Machine-learning estimates, not calculations

Formula	Method	Remark	Work of separation [J/m²]
Pt2Si(101) (I4/mmm)/TbHg(110) (Pm-3m)	estimated r2SCAN+rVV10	-	2.9
Ag(110) (Fm-3m)/MoC(10-10) (P-6m2)	estimated r2SCAN+rVV10	-	2.4
Zr5Al3C(10-10) (P63/mcm)/LaCd(100) (Pm-3m)	estimated r2SCAN+rVV10	-	2.3
P63/mmc Co(0001) on Im-3m Fe(100)	estimated r2SCAN+rVV10	-	4.6
P-3m1 Ta2C(10-10) on Pnma InSbS3(001)	estimated r2SCAN+rVV10	this method failed a lab check: work of separation	3.6
Pt2Si3(0001) (P63/mmc)/Hf3AlN(001) (Cmcm)	estimated r2SCAN+rVV10	-	3.5
I41md NbP(001) on Pm-3m NbIr3(111)	estimated r2SCAN+rVV10	-	5.1
ZrMo2(111) (Fd-3m)/CaAl4O7(100) (C2/c)	estimated r2SCAN+rVV10	this method failed a lab check: work of separation	1.9
Ca(111)–Ti2N(101) interface	estimated r2SCAN+rVV10	this method has passed no lab check, and failed one on pairs that react	1.8
P63/mmc Tm(0001) on Pnma Nb2C(100)	estimated r2SCAN+rVV10	-	3.5
Cr5B3(101) (I4/mcm)/InGaP2(112) (P-4m2) [zincblende (110)]	estimated r2SCAN+rVV10	this method failed a lab check: work of separation	2.8
SrMg2N2(0001) (P-3m1)/SnS(100) (Pnma)	estimated r2SCAN+rVV10	-	0.5